Neural-network predictions (not first-principles results).

| Crystal | Theory | Remark | Effective work function [eV] |
|---|---|---|---|
| film of crystalline CuIr on a-Al<sub>2</sub>O<sub>3</sub> | ML-r2SCAN | a learned potential made the glass; this method failed a lab check | 5.10 |